| Compound | Method | Remark | n-type Schottky barrier [eV] |
|---|---|---|---|
| tetragonal cobalt distannide (110)/tetragonal zirconia (001) interface | ML-r2SCAN+rVV10 with HSE06 band edges | this method failed a lab check | 1.26 |
| fcc platinum (110)/hexagonal BaAgP (10$\bar{1}$2) interface | ML-r2SCAN+rVV10 with HSE06 band edges | this method failed a lab check | 0.53 |
| Pm-3m Pd3Sn(111) on Fd-3m ZnAl2O4(111) | ML-r2SCAN+rVV10 with HSE06 band edges | this method failed a lab check | 3.41 |
| cubic ZrRu (110)/tetragonal cadmium tin phosphide (100) interface | ML-r2SCAN+rVV10 with HSE06 band edges | this method failed a lab check | 0.42 |
| rhombohedral trinickel diselenide (10$\bar{1}$1)/cubic beryllium sulfide (110) interface, coincidence cell 2 | ML-r2SCAN+rVV10 with HSE06 band edges | this method failed a lab check | 1.58 |
| fcc gold (111)/CdSb-type zinc monoarsenide (010) interface, coincidence cell 2 | ML-r2SCAN+rVV10 with HSE06 band edges | this method failed a lab check | 0.87 |
| cubic zirconium nitride (100)/orthorhombic InGaN$_{2}$ (110) [wurtzite (10-10)] interface | ML-r2SCAN+rVV10 with HSE06 band edges | this method failed a lab check | -0.25 |
| orthorhombic nickel germanide (001)/rhombohedral gallium borate (10$\bar{1}$4) interface | ML-r2SCAN+rVV10 with HSE06 band edges | this method failed a lab check | 1.91 |
| WC-type molybdenum phosphide (0001)/monoclinic Ba$_{3}$As$_{14}$ (010) interface | ML-r2SCAN+rVV10 with HSE06 band edges | this method failed a lab check | 1.07 |
| Im-3m W(100) on F-43m GaP(100) | ML-r2SCAN+rVV10 with HSE06 band edges | this method failed a lab check | 1.44 |
| hexagonal Pt$_{2}$B (0001)/rhombohedral magnesium cyanamide (01$\bar{1}$2) interface | ML-r2SCAN+rVV10 with HSE06 band edges | this method failed a lab check | 2.76 |
| P63/mmc Hf(10-11) on I4/mcm RbN3(001) | ML-r2SCAN+rVV10 with HSE06 band edges | this method failed a lab check | 2.37 |
| Fm-3m Au(110) on Fm-3m HgF2(111) | ML-r2SCAN+rVV10 with HSE06 band edges | this method failed a lab check | -0.06 |
| CsCl-type YbPd (110)/rock-salt magnesium oxide (100) interface | ML-r2SCAN+rVV10 with HSE06 band edges | this method failed a lab check | 2.43 |
| tetragonal yttrium disilicide (001)/tetragonal Ca$_{4}$Sb$_{2}$O (001) interface | ML-r2SCAN+rVV10 with HSE06 band edges | this method failed a lab check | 0.93 |
| tetragonal tungsten monoboride (001)/perovskite yttrium scandate (100) interface | ML-r2SCAN+rVV10 with HSE06 band edges | this method failed a lab check | 2.63 |
| hexagonal terbium (0001)/trigonal lanthanum oxide (0001) interface | ML-r2SCAN+rVV10 with HSE06 band edges | this method failed a lab check; 4f levels left out | 0.92 |
| Pm-3m MgPd(100) on Pnma BaSi2O5(100) | ML-r2SCAN+rVV10 with HSE06 band edges | this method failed a lab check | 1.99 |
| P63/mmc Zr(10-11) on I-42d ZnSnAs2(100), fit 3 | ML-r2SCAN+rVV10 with HSE06 band edges | this method failed a lab check | 0.25 |
| rhombohedral Pd$_{20}$Te$_{7}$ (01$\bar{1}$2)/titanium dioxide (100) [P4$_{2}$/mnm] interface | ML-r2SCAN+rVV10 with HSE06 band edges | this method failed a lab check | 0.48 |
| cubic cobalt disilicide (110)/cubic copper niobium sulfide (110) interface, coincidence cell 2 | ML-r2SCAN+rVV10 with HSE06 band edges | this method failed a lab check | 1.15 |
| Fddd TiSi2(001) on P4/nmm AgLaOS(001) | ML-r2SCAN+rVV10 with HSE06 band edges | this method failed a lab check | 1.01 |
| orthorhombic chrome carbide (001)/monoclinic Ba$_{2}$ZnO$_{3}$ (001) interface | ML-r2SCAN+rVV10 with HSE06 band edges | this method failed a lab check | 1.11 |
| cubic vanadium dihydride (111)/cubic lead sulfide (100) interface, coincidence cell 2 | ML-r2SCAN+rVV10 with HSE06 band edges | this method failed a lab check | -0.22 |